Machine-learning estimates, not calculations

{"formula": "Mg3NF3(100) covered by cubic cadmium selenide (100)", "xc": "surrogate r2SCAN+rVV10", "interfacial work of separation [J/m²]": 0.77}
{"formula": "Ce(001) on TiSi(110) (FeB structure)", "xc": "surrogate r2SCAN+rVV10", "remark": "this method has passed no lab check, and failed one on pairs that react", "interfacial work of separation [J/m²]": 2.46}
{"formula": "bcc tungsten(111) covered by magnesium diboride (10-11)", "xc": "surrogate r2SCAN+rVV10", "interfacial work of separation [J/m²]": 3.54}
{"formula": "tantalum digermanide (10-11) covered by molybdenum diphosphide (010)", "xc": "surrogate r2SCAN+rVV10", "interfacial work of separation [J/m²]": 1.9}
{"formula": "niobium gallium carbide (0001) covered by nickel diantimonide (010)", "xc": "surrogate r2SCAN+rVV10", "interfacial work of separation [J/m²]": 2.83}
{"formula": "hafnium monosilicide (001) covered by pentamolybdenum trisilicide (110)", "xc": "surrogate r2SCAN+rVV10", "interfacial work of separation [J/m²]": 3.56}
{"formula": "titanium aluminide (001) covered by titanium trialuminide (001)", "xc": "surrogate r2SCAN+rVV10", "interfacial work of separation [J/m²]": 4.25}
{"formula": "beryllium selenide (100) covered by BaCu2S2(100)", "xc": "surrogate r2SCAN+rVV10", "interfacial work of separation [J/m²]": 1.37}
{"formula": "indium arsenide (110) covered by LiTl(110)", "xc": "surrogate r2SCAN+rVV10", "remark": "this method failed a lab check: work of separation", "interfacial work of separation [J/m²]": 0.97}
{"formula": "copper indium diselenide (110) covered by LaMg(110)", "xc": "surrogate r2SCAN+rVV10", "remark": "this method failed a lab check: work of separation", "interfacial work of separation [J/m²]": 1.96}
{"formula": "calcium bromide (110) covered by Te2SO7(010)", "xc": "surrogate r2SCAN+rVV10", "interfacial work of separation [J/m²]": 0.29}
{"formula": "V8N(110) covered by ThRh3(110)", "xc": "surrogate r2SCAN+rVV10", "interfacial work of separation [J/m²]": 5.86}